Crystal	Method	Unrelaxed work of separation [J/m²]
Ir(111)–1L HfSe2 interface	ML-r2SCAN+rVV10	1.15